Rough figures, taken from calculations and perturbed at random

We ran approximate HSE06 on mobile interstitial In [+1] in WS2 (bulk 2H) (remark: r2SCAN's barrier changed by -0.28 eV from the smaller supercell to the larger, so it may not be converged in the cell's size) and found that its long-range migration barrier (within the (0 0 1) plane) is 1.69 eV.

When vacancy-mediated Si_Zr (V_Zr partner) [-4] in ZrO2 (monoclinic) is calculated with approximate HSE06, the activation energy for migration (within the (0 1 -1) plane) is 4.73 eV.

When La in interstitial configuration in the +3 charge state in SnO (P4/nmm) (tetragonal) is calculated with approximate r2SCAN (remark: In r2SCAN a form with the displaced host atom further from the guest, or the host further rearranged, lies up to 0.3 eV below the lowest compact form), the energy barrier for diffusion (excluding formation) (within the (0 0 1) plane) is 1.58 eV.

We ran approximate r2SCAN on Zr substituting Ti and migrating via a Ti vacancy with charge -4 in TiO2 (I41/amd) (anatase) (remark: The r2SCAN search in 96 sites also met a path whose top is at only about 2.0 eV) and found that its long-range migration barrier (in all three dimensions) is 2.58 eV.

When Sc-site Sn with an adjacent Sc vacancy [-2] in Sc2O3 (Ia-3) (bixbyite) is calculated with approximate HSE06, the kinetic barrier to long-range diffusion (in all three dimensions) is 2.68 eV.

We ran approximate HSE06 on diffusing Co interstitials with charge +2 in ZnO (P63mc) (wurtzite, unpaired electrons: 3) and found that its activation energy for migration (within the (0 0 1) plane) is 0.98 eV.

When W-site Co with an adjacent W vacancy in bcc W is calculated with approximate r2SCAN, the migration barrier (in all three dimensions) is 2.1 eV.

When mobile interstitial He with charge 0 in Ge (Fd-3m) (diamond-cubic) is calculated with approximate r2SCAN, the long-range migration barrier (in all three dimensions) is 0.51 eV.

When Mg_i with charge +2 in Si3N4 (β-phase) is calculated with approximate HSE06, the rate-limiting migration barrier (along [0 0 1]) is 0.19 eV.

We ran approximate HSE06 on the interstitial Be atom, q = +2 in Al2O3 (R-3c) (corundum) and found that its migration energy (in all three dimensions) is 2.03 eV.

We ran approximate r2SCAN on F interstitial, q = +1 in ZrSiO4 (zircon-type) (remark: At the highest saddle the closed shell isn't the lowest electronic state) and found that its rate-limiting migration barrier (along [0 1 0]) is 1.52 eV.

When the -5 state of Sc_Sn bound to a nearest-neighbour Sn vacancy in SnO2 (rutile) is calculated with approximate HSE06 (remark: r2SCAN's barrier changed by -0.33 eV from the smaller supercell to the larger, so it may not be converged in the cell's size; The guest and the vacancy have formal charges of one sign, so they may repel, and be kept together only by the definition), the activation energy for migration (in all three dimensions) is 2.41 eV.